Machine-learning estimates, not calculations

Formula; Theory; Remark; Ideal work of separation [J/m^2]
Ni(110) (Fm-3m)/Pr2O2Te(101) (I4/mmm) interface; estimated r2SCAN+rVV10; this method failed a lab check: work of separation; 1.58
NbPd3(112) (I4/mmm)/PtCoO2(0001) (R-3m) interface; estimated r2SCAN+rVV10; -; 5.93
Ru(0001) (P6_3/mmc)/Mg(10-11) (P6_3/mmc) interface; estimated r2SCAN+rVV10; -; 3.07
Nb2B3(010) (Cmcm)/AlN(11-20) (P6_3mc) interface; estimated r2SCAN+rVV10; this method failed a lab check: work of separation; 2.45
Ir(110) (Fm-3m)/RuSi(110) (P2_13) interface; estimated r2SCAN+rVV10; this method failed a lab check: work of separation; 5
Te(10-10) (P3_121)/InGaO3(0001) (P6_3/mmc) interface; estimated r2SCAN+rVV10; -; 0.32
MoO2(100) (P4_2/mnm)/KI(110) (Fm-3m) interface; estimated r2SCAN+rVV10; this method failed a lab check: work of separation; 0.43
Pd3Sn(111) (Pm-3m)/BP(111)B (F-43m) interface; estimated r2SCAN+rVV10; this method failed a lab check: work of separation; 2.16
TaMoN(001) (P4/nmm)/Bi2O2Te(101) (I4/mmm) interface; estimated r2SCAN+rVV10; this method failed a lab check: work of separation; 0.91
Fm-3m InTe(100) on I4/mmm K2MgH4(001); estimated r2SCAN+rVV10; this method failed a lab check: work of separation; 0.32
R3m MoS2(0001) on R-3m SrCN2(11-20); estimated r2SCAN+rVV10; -; 0.38
Ru(10-10) (P6_3/mmc)/RbHoS2(0001) (R-3m) interface; estimated r2SCAN+rVV10; this method failed a lab check: work of separation; 0.47
HfS3(001) (P2_1/m)/Sr4As2O(001) (I4/mmm) interface; estimated r2SCAN+rVV10; -; 0.57
P63/mmc Ti(10-11) on Pnma Pd3B(001); estimated r2SCAN+rVV10; -; 4.34
HfSi2(021) (Cmcm)/SiGe(110) (F-43m) interface; estimated r2SCAN+rVV10; this method failed a lab check: work of separation; 1.95
LiI(110) (Fm-3m)/MgTe2(110) (Pa-3) interface; estimated r2SCAN+rVV10; -; 0.41
Immm Nb3B4(001) on Pmc21 ScAlN2(110) [wurtzite (10-10)]; estimated r2SCAN+rVV10; this method failed a lab check: work of separation; 2.56
ZnO(0001)A (P6_3mc)/HfSe2(0001) (P-3m1) interface; estimated r2SCAN+rVV10; -; 0.93
TiAl(101) (P4/mmm)/Co(110) (Fm-3m) interface; estimated r2SCAN+rVV10; -; 4.68
FeSe2(101) (Pnnm)/TiPtGe(110) (F-43m) interface; estimated r2SCAN+rVV10; -; 1.79
Pm-3m TbHg(110) on P2/c InNbO4(110); estimated r2SCAN+rVV10; this method failed a lab check: work of separation; 2.68
PdSi(011) (Pnma)/BaSiO3(001) (P2_12_12_1) interface; estimated r2SCAN+rVV10; this method failed a lab check: work of separation; 1.26
PtIn2(111) (Fm-3m)/Al(100) (Fm-3m) interface; estimated r2SCAN+rVV10; -; 1.67
GdSb(100) (Fm-3m)/LaSe(100) (Fm-3m) interface; estimated r2SCAN+rVV10; -; 1.54